A fitted model's guesses for possibly hypothetical materials (not simulated directly)

amorphous Si–Al–La–B–O–N (21.8 at.% Si, 10.5 at.% Al, 5.6 at.% La, 2.4 at.% B, 36.4 at.% O and 23.3 at.% N) by ML-r2SCAN with HSE06's shift (remark: a learned potential made the glass; this method failed a lab check) => index of refraction at 633 nm 1.827